non-crystalline hafnium zirconium scandium oxynitride (Zr/(Hf+Zr+Sc) = 0.15, Sc/(Hf+Zr+Sc) = 0.09, N/(N+O) = 0.5) by ML-r2SCAN with HSE06's shift (remark: a learned potential made the glass; this method failed a lab check) => estimated Tauc gap 3.15 eV
NaAlS2 (R-3m), (01-12) surface by ML-r2SCAN+rVV10 => surface energy 0.57 J/m2